A fitted model's guesses (not simulated directly).

ML-RPBE gives the (010) surface of Zn3SeO2 (space group Cc) an E_ads(Cl) from RPBE of 0.45 eV.

ML-RPBE gives the (31-2) surface plane of Ti₄NbAs₄ (space group C2/m, #12) an energy of adsorption of CH₃ (GGA-RPBE) of 0.40 eV.

ML-RPBE gives the (0001) surface plane of Tb₃Co₇Be₂ (space group R-3m, #166) an E_ads(H) from RPBE of -0.64 eV.

an ML model of the study of adsorption in HSE06 (starting from r2SCAN+rVV10's structures) gives the (321) surface of NbW3 (space group Pm-3n) a HSE06 adsorption energy of O of -2.28 eV.

ML-RPBE predicts that the (110) surface plane of Pd₇InP₂Te₂ (space group I4/mmm, #139) has an E_ads(N) from RPBE of 0.95 eV.

an ML model of the study of adsorption in HSE06+D4 (starting from r2SCAN+rVV10's structures) gives the (130) surface plane of MgHfSe₃ (space group Cmcm, #63) a S adsorption energy (HSE06+D4) of -0.03 eV.

an ML model of the study of adsorption in HSE06+D4 (starting from r2SCAN's structures) predicts that the (20-3) surface plane of Li₃Ni₃As₂ (space group C2/m, #12) has a S adsorption energy (HSE06+D4) of -1.99 eV.

ML-r²SCAN gives the (210) surface plane of LaSc₂MnAl₇Ru (space group Pm, #6) a r²SCAN adsorption energy of OH of -1.91 eV.